Machine-learning estimates, not calculations

{"formula": "tetragonal TiGa3(112)/fcc Pd(110) stack", "xc": "ML-predicted r2SCAN+rVV10", "work of separation W_sep [J/m^2]": 3.95}
{"formula": "tetragonal Si3Ge(112) [diamond structure (110)]/monoclinic Bi2In4S9(100) stack", "xc": "ML-predicted r2SCAN+rVV10", "work of separation W_sep [J/m^2]": 1}
{"formula": "cubic Pd16S7(110)/cubic TiRu(100) stack", "xc": "ML-predicted r2SCAN+rVV10", "work of separation W_sep [J/m^2]": 4.62}
{"formula": "Pa-3 PdAs2(100) on P4/mmm Ba2Nb5O9(001)", "xc": "ML-predicted r2SCAN+rVV10", "work of separation W_sep [J/m^2]": 1.44}
{"formula": "hexagonal ZnO(11-20)/trigonal ThCu2P2(10-11) stack", "xc": "ML-predicted r2SCAN+rVV10", "work of separation W_sep [J/m^2]": 1.51}
{"formula": "tetragonal ZnF2(101)/chalcopyrite CuInTe2(110) stack", "xc": "ML-predicted r2SCAN+rVV10", "work of separation W_sep [J/m^2]": 0.44}
{"formula": "orthorhombic Ag2GeS3(010)/orthorhombic Ca2SnO4(010) stack", "xc": "ML-predicted r2SCAN+rVV10", "work of separation W_sep [J/m^2]": 1.14}
{"formula": "rock-salt InTe(111)/trigonal Co2AlSi2(01-11) stack", "xc": "ML-predicted r2SCAN+rVV10", "work of separation W_sep [J/m^2]": 1.29}
{"formula": "tetragonal Hf2Si(211)/cubic RuAl(100) stack", "xc": "ML-predicted r2SCAN+rVV10", "work of separation W_sep [J/m^2]": 5.94}
{"formula": "cubic Ba3SnO(110)/fcc Pt(111) stack", "xc": "ML-predicted r2SCAN+rVV10", "work of separation W_sep [J/m^2]": 2.27}
{"formula": "Li(110)/CaSnO3(001) interface", "xc": "ML-predicted r2SCAN+rVV10", "remark": "this method failed a lab check: a work of adhesion's change between two substrates", "work of separation W_sep [J/m^2]": 3.05}
{"formula": "tetragonal Mo2B(001)/monoclinic Al2O3(100) stack", "xc": "ML-predicted r2SCAN+rVV10", "remark": "this method failed a lab check: work of separation", "work of separation W_sep [J/m^2]": 1.54}
{"formula": "P42/mnm GeO2(110) on R-3m CuCrO2(01-12)", "xc": "ML-predicted r2SCAN+rVV10", "work of separation W_sep [J/m^2]": 1.99}
{"formula": "cubic ZrRu(110)/hexagonal BaNiO3(11-20) stack", "xc": "ML-predicted r2SCAN+rVV10", "remark": "this method failed a lab check: work of separation", "work of separation W_sep [J/m^2]": 4.78}
{"formula": "I-4 ZnAl2Se4(100) on I4/mmm Ba2ZrS4(001)", "xc": "ML-predicted r2SCAN+rVV10", "work of separation W_sep [J/m^2]": 0.23}
{"formula": "orthorhombic Cu3Ge(001)/hexagonal Co(0001) stack", "xc": "ML-predicted r2SCAN+rVV10", "work of separation W_sep [J/m^2]": 3.11}
{"formula": "tetragonal MgF2(101)/orthorhombic OsAs2(010) stack", "xc": "ML-predicted r2SCAN+rVV10", "work of separation W_sep [J/m^2]": 0.34}
{"formula": "tetragonal PtS(001)/cubic PbTe(100) stack", "xc": "ML-predicted r2SCAN+rVV10", "work of separation W_sep [J/m^2]": 0.37}
{"formula": "orthorhombic CoB(001)/tetragonal NbP(101) stack", "xc": "ML-predicted r2SCAN+rVV10", "work of separation W_sep [J/m^2]": 3.71}
{"formula": "Cmcm ScSi(010) on F-43m AlSb(110)", "xc": "ML-predicted r2SCAN+rVV10", "remark": "this method failed a lab check: work of separation", "work of separation W_sep [J/m^2]": 1.16}
{"formula": "NiAl(110)/LaInO3(010) interface", "xc": "ML-predicted r2SCAN+rVV10", "remark": "this method failed a lab check: a work of adhesion's change between two substrates", "work of separation W_sep [J/m^2]": 2.4}
{"formula": "hexagonal Re(0001)/orthorhombic PtGe2(010) stack", "xc": "ML-predicted r2SCAN+rVV10", "work of separation W_sep [J/m^2]": 3.2}
{"formula": "hexagonal K3Bi(10-10)/InSe(0001) (P-6m2) stack", "xc": "ML-predicted r2SCAN+rVV10", "work of separation W_sep [J/m^2]": 0.28}
{"formula": "hexagonal Zr5Ge3(10-10)/cubic CsCl(100) stack", "xc": "ML-predicted r2SCAN+rVV10", "remark": "this method failed a lab check: work of separation", "work of separation W_sep [J/m^2]": 0.97}